Rough figures, taken from calculations and perturbed at random.

Question: For O in an interfacial interstitial site of the Ge-on-Si(110) heterostructure (1.59×10¹⁴ per cm²), what is the partition energy (inside Ge less inside Si) in approximate hybrid DFT (HSE06)? Answer: 1.61 eV.
We report the approximate hybrid DFT (HSE06) transition level below conduction band (-1/-2) for the vacancy–vacancy complex (V(O)–V(O)) in corundum (aluminum(III) oxide) as about 0.60 eV.
With approximate DFT (r2SCAN), the energy relative to the main interface site (in place of Ge, in the second atomic layer of Ge) for Ga in place of Ge or Si at the interface of Ge on Si(001) (1.69×10¹⁴ per cm²) is 0.0 eV.
Approximate hybrid DFT (HSE06) binding energy (positive if they attract) (between neutral defects) for F on O's site next to interstitial O in HfZrO4 (Pc, an ordered alloy) (remark: the host may rearrange around F_O–O_i(0)): about 3.1 eV.
The approximate HSE06 + SOC result for the electron barrier from the first layer into the second of the junction between Al0.625Ga0.375As0.8125P0.1875 and AlGaAs (37.5% Al), (110) orientation, at the in-plane lattice constant of GaAs is about 0.0 eV.
For the P–vacancy pair moving on the N sublattice in boron nitride (F-43m, cubic, zinc-blende, q=+1), the top of the highest hop in which the guest moves at the approximate DFT (r2SCAN) level of theory is 4.85 eV.
Property: metastable transition level above valence band (+1/0); system: the Li–Sn complex (Li(i)–Sn(Hf)) in monoclinic hafnium(IV) oxide (P2_1/c, monoclinic); approximate hybrid DFT (HSE06) value: about 4.3 eV.
Modelling largely disordered CrY in contact with amorphous Al2O3 (remark: a learned potential made the glass) with approximate DFT (r2SCAN), one finds that the unrelaxed work of separation is 4.59 J/m².
In the approximate r2SCAN+rVV10 with HSE06 band edges description of 1L-WS2/1L-Mo0.25W0.75Te2 (remark: this method failed a lab check: barrier for holes), the hole barrier from the lower sheet into the upper is about 1.01 eV.
Using approximate hybrid DFT (HSE06), we find that the segregation energy (from the interior of Si) for Se in place of Ge or Si at the interface of Si0.5Ge0.5 on Si(001) (1.69×10¹⁴ per cm²) (remark: the alloy is an ordered stand-in) is -0.05 eV.
Note on vanadium interstitial migration in indium monophosphide (q=+2, unpaired electrons: 3): migration barrier (in all three dimensions) with approximate DFT (r2SCAN) is about 1.15 eV.
Going by approximate r2SCAN+rVV10 with HSE06 band edges, the hole barrier from the lower sheet into the upper for 1L-HfSSe/1L-Mo0.25W0.75Se2 (remark: this method failed a lab check: barrier for holes) should be 1.3 eV.
Applied to the Co/Ge(110) contact, approximate r2SCAN with HSE06 band edges gives the hole barrier as about -0.1 eV.
Approximate hybrid DFT (HSE06) puts the transition level above valence band (0/-1) for Zn on Al's site next to a vacancy of N in wurtzite AlN (P63mc) at about 5.03 eV.
This section concerns the vacancy–F complex (V(O)–F(O)) in rutile germanium(IV) oxide (P4_2/mnm, tetragonal), whose transition level above valence band (+1/0) in approximate PBE0 is about 4.0 eV.
The binding energy (positive if they attract) (C_N(0) + Zr_Al(+1) → C_N–Zr_Al(+1)) obtained with approximate PBE0 for the Zr–C complex (Zr(Al)–C(N)) in aluminium nitride is about 0.66 eV.
In this work, the migration barrier (in all three dimensions) for F migration by the vacancy mechanism in Y2O3 (Ia-3, bixbyite, on O's site, paired with a vacancy of O, charge +3) (remark: The guest and the vacancy have formal charges of one sign, so they may repel, and be kept together only by the definition) at the approximate hybrid DFT (HSE06) level is about 1.56 eV.
System: the Cr–vacancy pair moving on the Pt sublattice in platinum (remark: In r2SCAN the guest polarises the host, so that the supercell has 14 Bohr magnetons at the lowest form, and 8 at the saddle); functional: approximate DFT (r2SCAN); vacancy formation energy: 0.7 eV.
